Estimates, from a fitted model

# ML-estimated E_g [electron volts]
In2Rb2GeTe6 = 1.27
ZrBiAgSe4 = 0.77
SrTi0.96Zr0.04O3 = 3.22
Ga2Ge3Li2O10 = 5.26
La1.2Bi0.8S3 = 1.22
Mg3S2Se = 4.74
Sr2I3F7 = 2.83
Fe0.98Ga0.02BiSe3O9 = 2.51
K0.06Na0.94Br = 6.94
InCuGeS4 = 2.22
InSr3Se4Cl = 2.81
Nd4Se2.1S0.9O4 = 2.19
Fe4SiC4 = 0.74
Sr4FeSbO8 = 2.17
AlSiAgS3.2O0.8 = 3.62
CaLaIO2 = 4.93
AgInP4O12 = 4.66
ZnSrGeS4 = 3.44
ZnO0.71S0.29 = 2.85
PbTaNO2 = 1.59
AsO0.96S0.04F3 = 5.87
InP0.08Sb0.92 = 0.19
AgCdPSe4 = 2.00
Cs1.2Rb0.8TeI6 = 1.47